# Machine-learning estimates (not calculations)

* (Al2O3)0.5(SiO2)0.413(Y2O3)0.087 glass: ML-r²SCAN with HSE06's shift (remark: a learned potential made the glass; this method failed a lab check) refractive index at 633 nm 1.660
* amorphous Ba43Al35Zn13Hf9 oxide: ML-r²SCAN with HSE06's shift (remark: a learned potential made the glass; this method failed a lab check) refractive index at 633 nm 1.814
* (SiO2)0.701(La2O3)0.175(B2O3)0.123 glass: ML-r²SCAN with HSE06's shift (remark: a learned potential made the glass; this method failed a lab check) refractive index at 633 nm 1.665
* (ZrO2)0.593(HfO2)0.308(Al2O3)0.099 glass: ML-r²SCAN with HSE06's shift (remark: a learned potential made the glass; this method failed a lab check) refractive index at 633 nm 2.096
* amorphous Nb55Co28Se17 oxide: ML-r²SCAN with HSE06's shift (remark: a learned potential made the glass; this method failed a lab check) refractive index at 633 nm 2.076
* (SiO2)0.611(Ta2O5)0.299(B2O3)0.09 glass: ML-r²SCAN with HSE06's shift (remark: a learned potential made the glass; this method failed a lab check) refractive index at 633 nm 1.743
* (B2O3)0.532(SnO2)0.206(MgO)0.206(Al2O3)0.056 glass: ML-r²SCAN with HSE06's shift (remark: a learned potential made the glass; this method failed a lab check) refractive index at 633 nm 1.608
* (Ta2O5)0.487(Bi2O3)0.283(TiO2)0.23 glass: ML-r²SCAN with HSE06's shift (remark: a learned potential made the glass; this method failed a lab check) refractive index at 633 nm 2.245
* SnO2–HfO2–GeO2–SiO2 glass (81 mol% SnO2, 8 mol% HfO2, 7 mol% GeO2, 4 mol% SiO2): ML-r²SCAN with HSE06's shift (remark: a learned potential made the glass; this method failed a lab check) refractive index at 633 nm 2.033
* amorphous Al41Nb32Y27 oxide: ML-r²SCAN with HSE06's shift (remark: a learned potential made the glass; this method failed a lab check) refractive index at 633 nm 1.976
* (In2O3)0.242(SiO2)0.398(SnO2)0.36 glass: ML-r²SCAN with HSE06's shift (remark: a learned potential made the glass; this method failed a lab check) refractive index at 633 nm 1.877
* Si0.76B0.24O1.438N0.295 glass: ML-r²SCAN with HSE06's shift (remark: a learned potential made the glass; this method failed a lab check) refractive index at 633 nm 1.543
* (HfO2)0.923(TiO2)0.051(Ta2O5)0.026 glass: ML-r²SCAN with HSE06's shift (remark: a learned potential made the glass; this method failed a lab check) refractive index at 633 nm 2.112
* Zr0.92La0.08O0.86N0.733 glass: ML-r²SCAN with HSE06's shift (remark: a learned potential made the glass; this method failed a lab check) refractive index at 633 nm 2.562
* Zr0.63Si0.2B0.17O1.441N0.316 glass: ML-r²SCAN with HSE06's shift (remark: a learned potential made the glass; this method failed a lab check) refractive index at 633 nm 2.095
* amorphous Si85Al11Co4 oxynitride with 74% N: ML-r²SCAN with HSE06's shift (remark: a learned potential made the glass; this method failed a lab check) refractive index at 633 nm 1.935
* (HfO2)0.592(Al2O3)0.232(Nb2O5)0.176 glass: ML-r²SCAN with HSE06's shift (remark: a learned potential made the glass; this method failed a lab check) refractive index at 633 nm 2.029
* amorphous 41.2In2O3-39.7ZnO-13.2WO3-5.9Ga2O3 (mol%): ML-r²SCAN with HSE06's shift (remark: a learned potential made the glass; this method failed a lab check) refractive index at 633 nm 2.099
* (SiO2)0.565(WO3)0.305(Ta2O5)0.13 glass: ML-r²SCAN with HSE06's shift (remark: a learned potential made the glass; this method failed a lab check) refractive index at 633 nm 1.730
* In2O3–SnO2 glass (39.9 mol% In2O3, 60.1 mol% SnO2): ML-r²SCAN with HSE06's shift (remark: a learned potential made the glass; this method failed a lab check) refractive index at 633 nm 2.114
* (WO3)0.757(Al2O3)0.13(ZnO)0.113 glass: ML-r²SCAN with HSE06's shift (remark: a learned potential made the glass; this method failed a lab check) refractive index at 633 nm 1.818
* amorphous Hf66Si12Ta12Al10 oxide: ML-r²SCAN with HSE06's shift (remark: a learned potential made the glass; this method failed a lab check) refractive index at 633 nm 1.995
* amorphous Ta60Ti28B12 oxynitride with 5% N: ML-r²SCAN with HSE06's shift (remark: a learned potential made the glass; this method failed a lab check) refractive index at 633 nm 2.171
* amorphous W68Al24Si8 oxide: ML-r²SCAN with HSE06's shift (remark: a learned potential made the glass; this method failed a lab check) refractive index at 633 nm 1.781
* Si32B7C55O6 glass (at.%, density 2.226 g/cm³): ML-r²SCAN with HSE06's shift (remark: a learned potential made the glass; this method failed a lab check) refractive index at 633 nm 2.649
* (Y2O3)0.299(TeO2)0.507(In2O3)0.194 glass: ML-r²SCAN with HSE06's shift (remark: a learned potential made the glass; this method failed a lab check) refractive index at 633 nm 2.048
* (In2O3)0.667(Ga2O3)0.135(MgO)0.198 glass: ML-r²SCAN with HSE06's shift (remark: a learned potential made the glass; this method failed a lab check) refractive index at 633 nm 2.076
* amorphous Si58P35Mg7 oxide: ML-r²SCAN with HSE06's shift (remark: a learned potential made the glass; this method failed a lab check) refractive index at 633 nm 1.492
* (Nb2O5)0.449(TiO2)0.551 glass: ML-r²SCAN with HSE06's shift (remark: a learned potential made the glass; this method failed a lab check) refractive index at 633 nm 2.265
* amorphous Hf65Al21Ti14 oxide: ML-r²SCAN with HSE06's shift (remark: a learned potential made the glass; this method failed a lab check) refractive index at 633 nm 2.068
* amorphous Si87Zr13 oxynitride with 33% N: ML-r²SCAN with HSE06's shift (remark: a learned potential made the glass; this method failed a lab check) refractive index at 633 nm 1.760
* amorphous Al75Si13Hf6Ga6 oxide: ML-r²SCAN with HSE06's shift (remark: a learned potential made the glass; this method failed a lab check) refractive index at 633 nm 1.693